Approximate values from a learned model for materials that may not exist (not first-principles results):

Q: What does ML-HSE06 give for Cs3RbTl2Co2F12 (P-1)?
A: The estimated band gap is 2.79 eV.

Q: What does ML-PBEsol give for the (111) facet of nickel aluminum arsenide (Ni14AlAs) (P4/mmm, no. 123)?
A: The work function is 4.89 eV.

Q: What does ML-r2SCAN give for K4CoSnBi (Cmcm)?
A: The formation energy is -0.20 eV/atom.

Task: estimate the ML-r2SCAN result for the (01-11) facet of Sr3CaIn6GePd5 (P-3m1, no. 164).
Answer: work function 3.38 eV

Q: What does ML-r2SCAN give for bismuth molybdenum oxide (Bi10Mo3O24) (C2, no. 5)?
A: The electron effective mass is 5.0 m_e.

Q: What does ML-HSE06 on a learned potential's paths give for migration of the S vacancy in ordered GeTe0.5S0.5 (R-3m, no. 166) (ion charge: -2, path: the easiest)?
A: The migration barrier is 1.07 eV.

Q: What does ML-DD-RSH-CAM give for a Zr substitutional on Y (ZrY) in yttrium zinc sulfide (Y2ZnS4) (Pnma, no. 62) (remark: further charges may be stable)?
A: The transition level above valence band (0/-1) is 3.69 eV.

Q: What does ML-HSE06 give for amorphous As28Ga26Te25S21 (remark: a learned potential made the glass)?
A: The estimated gap without tail states is 1.85 eV.

Q: What does ML-RPBE give for the (001) facet of TlIn3Sb2Si2 (P-4m2, no. 115)?
A: The adsorption energy of OH by RPBE is 0.64 eV.

Task: estimate the ML-r2SCAN result for a neutral Zr monovacancy (VZr) in zirconium tantalum nitride (ZrTa2N2) (P63/mmc, no. 194) (Zr-rich).
Answer: formation energy 3.50 eV

Task: estimate the ML-r2SCAN with HSE06 band edges result for an O monovacancy (VO) in scandium orthoniobate (Cmcm, no. 63) (in the growth that favours it most) (remark: further charges may be stable).
Answer: formation energy with Fermi level in mid gap 0.79 eV

Task: estimate the ML-r2SCAN+rVV10 result for the Au(001)/GaPO4(01−12) interface (remark: this method failed a lab check).
Answer: work of separation 0.59 J/m²

Q: What does ML-r2SCAN+rVV10 give for Zr4MnSe4S5 (R3m, no. 160)?
A: The hole mass is 1.37 m_e.

Task: estimate the ML-r2SCAN result for a neutral O monovacancy (v_O) in vanadyl molybdate (Pnma, no. 62) (O-rich).
Answer: formation energy 3.08 eV

Task: estimate the ML-r2SCAN+rVV10 result for rubidium perchlorate (P-3m1, no. 164).
Answer: estimated band gap 6.58 eV

Q: What does ML-r2SCAN give for Co5Ni3 (Aem2)?
A: The formation energy is 0.00 eV/atom.